Learned estimates of DFT results for known or invented materials

With ML-r2SCAN with HSE06's shift, we obtain for non-crystalline AlSiBiOx (Al:Si:Bi = 70:19:11) (remark: a learned potential made the glass; this method failed a lab check) a predicted Tauc gap of 4.81 eV.
Calculations on Pm-3m ScPt3(110) on P21/c LaTaO4(100) with ML-r2SCAN+rVV10 (remark: this method failed a lab check) yield an ideal work of separation of 1.80 J m⁻².
Calculations on the Fe(110)/single-layer SnO junction with ML-r2SCAN+rVV10 yield a work of separation without relaxation of 1.72 J m⁻².
With ML-r2SCAN on a learned potential's paths, we obtain for Zn migration by the interstitial mechanism in Ba3Zn2Si2AsP6 (C2) (charge: 2, path: the easiest) a migration energy barrier of 0.47 eV.
Calculations on neutral V_N in Na2ThNpN4 (P2/m) (N-rich) with ML-r2SCAN yield an energy of formation of 2.36 eV.
With ML-HSE06, we obtain for Li10N3Br (Pban) a predicted VBM–CBM gap of 2.90 eV.
Calculations on Cl_O in Pb2(BO3)Br (P321) (in the growth that favours it most) with ML-r2SCAN with HSE06 band edges (remark: further charges may be stable) yield a midgap formation energy of 1.95 eV.
Calculations on SrSc2TiS6 (P-3m1) with ML-HSE06 yield a clamped-ion dielectric permittivity ε(∞) of 6.81.
Calculations on C5H11KO8Se (P21) with ML-r2SCAN+rVV10 yield a valence-band hole effective mass of 9.0 m_e.
With ML-r2SCAN+rVV10, we obtain for CrSbTe (P213) an effective mass of electrons of 1.38 m_e.
Calculations on PtTe2Br (C2/m) with ML-r2SCAN+rVV10 yield a predicted VBM–CBM gap of 0.00 eV.
With ML-r2SCAN+U, we obtain for CaBi2TiO7 (C2) a predicted VBM–CBM gap of 1.14 eV.
With ML-HSE06, we obtain for Rb3LiBr4 (P4/nmm) a predicted VBM–CBM gap of 5.30 eV.
With ML-r2SCAN, we obtain for non-crystalline Ge:H (46 at.% H, mass density 1.760 g cm⁻³) (remark: a learned potential made the glass) a DC dielectric constant of 12.5.
With ML-r2SCAN, we obtain for the (101) ZrRh4Ir2Ga surface (P4/mmm) a work function Φ of 4.53 eV.
Calculations on Na2BaPa2O7 (I4/mmm) with ML-r2SCAN yield a valence-band hole effective mass of 1.75 m_e.
With ML-HSE06, we obtain for TcMo6O12 (P-43m) a predicted VBM–CBM gap of 1.47 eV.
With ML-GW (G0W0 from r2SCAN), we obtain for PdSe (I4/mmm) a predicted VBM–CBM gap of 0.49 eV.
With ML-r2SCAN, we obtain for Sr2PdF6 (Cmce) a low-frequency dielectric constant of 6.18.
With ML-HSE06 with spin–orbit coupling, we obtain for the Ge–Ga0.0625Al0.9375As heterointerface, (001) orientation, at the in-plane lattice constant of GaAs (remark: this method failed a lab check) a valence band offset Ev(Ge) − Ev(Al0.9375Ga0.0625As) of 1.19 eV.
Calculations on N migration by the vacancy mechanism in CaLa2MgN (P4/mmm) (path: the easiest) with ML-r2SCAN on a learned potential's paths yield a migration energy barrier of 2.03 eV.
Calculations on YCa2GaSn (P4/nmm) with ML-r2SCAN yield a plasma energy of 2.94 eV.
With ML-HSE06 with spin–orbit coupling, we obtain for the Sn0.03125Si0.96875–Sn0.125Ge0.875 heterointerface, (001) orientation, at the in-plane lattice constant of AlAs0.5P0.5 (remark: this method failed a lab check) a conduction band offset Ec(Ge0.875Sn0.125) − Ec(Si0.96875Sn0.03125) of 0.40 eV.
Calculations on GdTaO4 (P21/c) with ML-r2SCAN yield a high-frequency dielectric constant ε∞ (r2SCAN) of 4.76.